| Formula | Symmetry | Functional | Absorption cross section per particle volume (C_abs/V) for a small sphere immersed in water, 700 to 1350 nm [μm²/μm³] |
|---|---|---|---|
| triclinic Ti31Sb6Mo3C30 | P-1, no. 2 | ML-DFT (r2SCAN) | 5.5 |
| Fe12CuRh3Au | P21/m | ML-r²SCAN+rVV10 | 4.8 |